# Approximate values from a learned model for real and hypothetical materials (not calculations)

ML-r²SCAN+rVV10 with HSE06 band edges run on NbSe2 contact to ML BiOI (remark: this method failed a lab check) finished: electron barrier = 0.89 eV
ML-r²SCAN+rVV10 with HSE06 band edges run on MoSi2 (110) contact to ML GaTe (remark: this method failed a lab check) finished: electron barrier = 0.49 eV
ML-r²SCAN+rVV10 with HSE06 band edges run on Fe (110) contact to ML WSe2 (remark: this method failed a lab check) finished: electron barrier = 0.79 eV
ML-r²SCAN+rVV10 with HSE06 band edges run on Sn (101) contact to ML PtSe2 (remark: this method failed a lab check) finished: electron barrier = 0.73 eV
ML-r²SCAN+rVV10 with HSE06 band edges run on Ta2Se contact to ML BiOBr (remark: this method failed a lab check) finished: electron barrier = -0.41 eV
ML-r²SCAN+rVV10 with HSE06 band edges run on Nb (110) contact to ML WSi2N4 (remark: this method failed a lab check) finished: electron barrier = 0.53 eV
ML-r²SCAN+rVV10 with HSE06 band edges run on Bi (01-12) contact to ML MoSe2 (remark: this method failed a lab check) finished: electron barrier = 0.55 eV
ML-r²SCAN+rVV10 with HSE06 band edges run on Pb (110) contact to ML TiS3 (remark: this method failed a lab check) finished: electron barrier = 0.18 eV
ML-r²SCAN+rVV10 with HSE06 band edges run on VS2 contact to ML MoS2 (remark: this method failed a lab check) finished: electron barrier = 1.34 eV
ML-r²SCAN+rVV10 with HSE06 band edges run on Ru (10-10) contact to ML MoSSe (Se side down) (remark: this method failed a lab check) finished: electron barrier = 0.96 eV
ML-r²SCAN+rVV10 with HSE06 band edges run on AuAl2 (111) contact to ML BiOI (remark: this method failed a lab check) finished: electron barrier = -0.55 eV
ML-r²SCAN+rVV10 with HSE06 band edges run on monolayer MoTe2 on Sb(01-12) (remark: this method failed a lab check) finished: electron barrier = 0.53 eV
ML-r²SCAN+rVV10 with HSE06 band edges run on NiTe2 contact to ML GaS (remark: this method failed a lab check) finished: electron barrier = 0.98 eV
ML-r²SCAN+rVV10 with HSE06 band edges run on monolayer WSSe (S side down) on TiN(110) (remark: this method failed a lab check) finished: electron barrier = 0.30 eV
ML-r²SCAN+rVV10 with HSE06 band edges run on monolayer BiOBr on Cd(10-10) (remark: this method failed a lab check) finished: electron barrier = -0.39 eV
ML-r²SCAN+rVV10 with HSE06 band edges run on PdTe2 contact to ML Sb2Te3 (remark: this method failed a lab check) finished: electron barrier = 0.10 eV
ML-r²SCAN+rVV10 with HSE06 band edges run on monolayer MoSSe (S side down) on Td-MoTe2 (remark: this method failed a lab check) finished: electron barrier = 0.42 eV
ML-r²SCAN+rVV10 with HSE06 band edges run on RhTe2 contact to ML SnS (remark: this method failed a lab check) finished: electron barrier = 1.53 eV
ML-r²SCAN+rVV10 with HSE06 band edges run on monolayer ZrNCl on TiN(110) (remark: this method failed a lab check) finished: electron barrier = -0.17 eV
ML-r²SCAN+rVV10 with HSE06 band edges run on monolayer SnS on Sb(01-12) (remark: this method failed a lab check) finished: electron barrier = 1.06 eV
ML-r²SCAN+rVV10 with HSE06 band edges run on Pd (111) contact to ML Sb2Te3 (remark: this method failed a lab check) finished: electron barrier = 0.02 eV
ML-r²SCAN+rVV10 with HSE06 band edges run on VS2 contact to ML InSe (remark: this method failed a lab check) finished: electron barrier = 1.40 eV
ML-r²SCAN+rVV10 with HSE06 band edges run on Ca2N contact to ML PbI2 (remark: this method failed a lab check) finished: electron barrier = 0.85 eV
ML-r²SCAN+rVV10 with HSE06 band edges run on monolayer GaTe on PtTe2 (remark: this method failed a lab check) finished: electron barrier = 0.79 eV